Task: estimate the ML-r2SCAN with HSE06's shift result for amorphous Sn61Ge30Zn9 oxide (remark: a learned potential made the glass; this method failed a lab check).
Answer: estimated optical gap E_opt from Tauc extrapolation 2.53 eV

Task: estimate the ML-r2SCAN with HSE06's shift result for amorphous ZrNbAs (atomic ratio Zr:Nb:As = 53:22:25) (remark: a learned potential made the glass; this method failed a lab check).
Answer: estimated optical gap E_opt from Tauc extrapolation 2.83 eV

Q: What does ML-r2SCAN with HSE06's shift give for amorphous Sn–In–Al–Hf–O (13.1 at.% Sn, 9.8 at.% In, 8 at.% Al, 5.4 at.% Hf and 63.7 at.% O) (remark: a learned potential made the glass; this method failed a lab check)?
A: The estimated optical gap E_opt from Tauc extrapolation is 3.08 eV.

Task: estimate the ML-r2SCAN with HSE06's shift result for amorphous Zr–Al–Hf–O (15.9 at.% Zr, 12.4 at.% Al, 7.1 at.% Hf and 64.6 at.% O) (remark: a learned potential made the glass; this method failed a lab check).
Answer: estimated optical gap E_opt from Tauc extrapolation 5.33 eV

Task: estimate the ML-r2SCAN with HSE06's shift result for amorphous GePTeS (atomic ratio Ge:P:Te:S = 9:37:26:28) (remark: a learned potential made the glass; this method failed a lab check).
Answer: estimated optical gap E_opt from Tauc extrapolation 0.98 eV

Task: estimate the ML-r2SCAN with HSE06's shift result for amorphous GeSiSe (atomic ratio Ge:Si:Se = 11:50:39) (remark: a learned potential made the glass; this method failed a lab check).
Answer: estimated optical gap E_opt from Tauc extrapolation 1.48 eV

Task: estimate the ML-r2SCAN with HSE06's shift result for amorphous Hf–Ti–La–O (23.3 at.% Hf, 8.1 at.% Ti, 2.4 at.% La and 66.3 at.% O) (remark: a learned potential made the glass; this method failed a lab check).
Answer: estimated optical gap E_opt from Tauc extrapolation 4.37 eV

Task: estimate the ML-r2SCAN with HSE06's shift result for amorphous Si–La–Zr–O (15.7 at.% Si, 13.9 at.% La, 6.1 at.% Zr and 64.3 at.% O) (remark: a learned potential made the glass; this method failed a lab check).
Answer: estimated optical gap E_opt from Tauc extrapolation 5.82 eV

Q: What does ML-r2SCAN with HSE06's shift give for amorphous Bi–Ti–Hf–O (26.4 at.% Bi, 6.4 at.% Ti, 4.9 at.% Hf and 62.3 at.% O) (remark: a learned potential made the glass; this method failed a lab check)?
A: The estimated optical gap E_opt from Tauc extrapolation is 3.36 eV.

Q: What does ML-r2SCAN with HSE06's shift give for amorphous La–Al–Ti–O (14 at.% La, 13.3 at.% Al, 10.6 at.% Ti and 62.1 at.% O) (remark: a learned potential made the glass; this method failed a lab check)?
A: The estimated optical gap E_opt from Tauc extrapolation is 4.68 eV.

Q: What does ML-r2SCAN with HSE06's shift give for amorphous As19Ge13Nb20Se48 (remark: a learned potential made the glass; this method failed a lab check)?
A: The estimated optical gap E_opt from Tauc extrapolation is 1.46 eV.

Task: estimate the ML-r2SCAN with HSE06's shift result for amorphous Ti54Si39Nb7 oxide (remark: a learned potential made the glass; this method failed a lab check).
Answer: estimated optical gap E_opt from Tauc extrapolation 4.37 eV